Surrogate-model predictions.

[ML-DFT-r2SCAN] LaY2H6 in P-62m: electron-phonon resistivity at 300 K = 40.1 micro-ohm cm
[ML-r2SCAN+rVV10] monolayer MoSi2N4 on TaN(100): work per unit area to rigidly separate the interface = 0.85 J m-2
[ML-DFT-r2SCAN] triclinic NaTm(SeO4)2 in P-1, no. 2: ΔEf = -1.66 eV/atom
[ML-r2SCAN+rVV10] amorphous Sb0.74Te0.09Se0.17 (remark: a learned potential made the glass): density (d) = 5.96 g/cm^3
[ML-r2SCAN+rVV10 with HSE06 band edges] P63/mmc Ti3Al (20-21)/P21/c Ba3As14 (010) (remark: this method failed a lab check): n-SBH = 0.95 eV
[ML-DFT-r2SCAN] crystalline HfZrMo2/HfO2 gate stack (remark: a learned potential made the glass): unrelaxed Wad = 3.54 J m-2
[ML-DFT-r2SCAN] cubic Al4CoNiO8 in Fd-3m, no. 227 (remark: without LO-TO splitting): highest-frequency Γ mode without LO–TO splitting = 781 cm^-1
[ML-HSE06+SOC] interface of GaSb0.125As0.875 with Hg0.4375Zn0.5625S0.875Se0.0625Te0.0625 on a (001) GaAs substrate (remark: this method failed a lab check): conduction band offset Ec(Hg0.4375Zn0.5625S0.875Se0.0625Te0.0625) − Ec(GaAs0.875Sb0.125) = -0.61 eV
[ML-r2SCAN+rVV10] Zn (0001) bonded to WO3 (010) (remark: this method failed a lab check): work of separation = 0.52 J m-2
[ML-r2SCAN+rVV10] I41/amd BaCu2O2(001) on Pnma Sb2Se3(101) (remark: this method failed a lab check): work of separation = 0.71 J m-2
[ML-r2SCAN+rVV10] Fm-3m ZrB12 (100)/Pbca HfO2 (001) interface, coincidence cell 3 (remark: this method failed a lab check): work of separation = 2.39 J m-2
[ML-r2SCAN+rVV10] monoclinic ordered Sr3Sb1.5P0.5 in P21/c, no. 14: effective mass of a hole (m*h) = 2.11 m₀